Output of a DFT surrogate for possibly hypothetical materials.

Task: estimate the ML-r2SCAN+rVV10 result for amorphous Ta57Ge29Nb8Hf6 oxide (remark: a learned potential made the glass).
Answer: Young's modulus 81 GPa

Task: estimate the ML-DFT (r2SCAN) result for melt-quenched amorphous W62Ba17Ti11Ni10 (remark: a learned potential made the glass; the modulus is about 15% above a fully relaxed glass's).
Answer: Young's modulus 69 GPa

Q: What does ML-r2SCAN+rVV10 give for glassy Al2O3-HfO2-Ta2O5 (35.5 mol% Al2O3 and 9.4 mol% Ta2O5, balance HfO2) (remark: a learned potential made the glass)?
A: The Young's modulus is 146 GPa.

Task: estimate the ML-r2SCAN+rVV10 result for glassy Sb88P12 (remark: a learned potential made the glass).
Answer: Young's modulus 30.9 GPa

Task: estimate the ML-r2SCAN+rVV10 result for glassy Te57Si30S13 (remark: a learned potential made the glass).
Answer: Young's modulus 15.1 GPa

Task: estimate the ML-r2SCAN+rVV10 result for amorphous Ir93Nb7 oxide (remark: a learned potential made the glass).
Answer: Young's modulus 87 GPa

Q: What does ML-r2SCAN+rVV10 give for glassy Ge0.77Al0.23OxNy (N/(N+O) = 0.75) (remark: a learned potential made the glass)?
A: The Young's modulus is 138 GPa.

Task: estimate the ML-r2SCAN+rVV10 result for amorphous Zr67Al33 oxynitride with 32% N (remark: a learned potential made the glass).
Answer: Young's modulus 152 GPa

Q: What does ML-r2SCAN+rVV10 give for amorphous Hf64Ta32Al4 oxide (remark: a learned potential made the glass)?
A: The Young's modulus is 132 GPa.

Task: estimate the ML-r2SCAN+rVV10 result for glassy Sb48Se35S17 (remark: a learned potential made the glass).
Answer: Young's modulus 20.8 GPa

Task: estimate the ML-r2SCAN+rVV10 result for amorphous Zr73Sn27 oxide (remark: a learned potential made the glass).
Answer: Young's modulus 135 GPa

Task: estimate the ML-r2SCAN+rVV10 result for amorphous Sn57Hf35Zr8 oxide (remark: a learned potential made the glass).
Answer: Young's modulus 135 GPa